Learned estimates of DFT results (not calculations)

Q: What does ML-r2SCAN give for amorphous Y19Te53Se28 (remark: a learned potential made the glass)?
A: The dielectric constant κ (static) is 26.1.

Q: What does ML-r²SCAN+rVV10 with HSE06 band edges give for gadolinium aluminate (100) on a Ba₃GeO(010) substrate (remark: 4f levels left out)?
A: The valence band offset ΔEv (positive if lower in Ba₃GeO) is -4.73 eV.

Task: estimate the ML-r2SCAN result for Ni4Si10O23Cl2 [R3] (remark: without LO-TO splitting).
Answer: highest phonon wavenumber at q = 0 (without LO–TO splitting) 1187 1/cm

Task: estimate the ML-r²SCAN+rVV10 with HSE06 band edges result for a substitutional Bi impurity at the S site (Bi_S) in Cu₂Al₂Te₃S [C2] (remark: further charges may be stable).
Answer: charge-state transition level (0/-) referenced to the VBM 0.85 eV

Task: estimate the ML-r²SCAN+rVV10 result for TlBaF5 [Pmn21].
Answer: bulk modulus B0 68 GPa

Task: estimate the ML-r²SCAN+rVV10 with HSE06 band edges result for Pm-3m NdZn(100) on I-42d MgSiAs2(110) (remark: this method failed a lab check; 4f levels left out).
Answer: electron barrier height 0.48 eV

Q: What does ML-r2SCAN give for Na3PaMoSi3O12 [C2/c]?
A: The isotopically pure average lattice thermal conductivity at room temperature (r2SCAN, BTE) is 1.91 W m⁻¹ K⁻¹.

Q: What does ML-r²SCAN on a learned potential's paths give for migration of the Cu vacancy in Cu₇Ge [Pmmn] (path: the easiest)?
A: The diffusion barrier is 0.54 eV.

Task: estimate the ML-r²SCAN+rVV10 result for melt-quenched amorphous 48.7TiO₂–37HfO₂–5.8Ta₂O₅–8.5SrO (mol%) (remark: a learned potential made the glass).
Answer: Young's modulus 118 GPa

Task: estimate the ML model of a dielectric-dependent hybrid + SOC result for the junction between BaSn₀.₅Ge₀.₅O₃ and PbHf₀.₅Ti₀.₅O₃, coherently strained to (001)-oriented BaHf₀.₇₅Sn₀.₂₅O₃ (remark: this method failed a lab check).
Answer: conduction band offset ΔEc (positive if lower in BaSn₀.₅Ge₀.₅O₃) 2.34 eV

Task: estimate the ML-r2SCAN result for a neutral vacancy on the O sublattice (V_O) in Fe₃Sc₂WO₉ [P3̄m1] (in the oxygen-rich limit).
Answer: energy of formation 4.92 eV

Task: estimate the ML-r²SCAN+rVV10 result for dirhodium phosphide (111)/rhombohedral barium titanate (112̄0) (remark: this method failed a lab check).
Answer: ideal work of separation 1.02 J m-2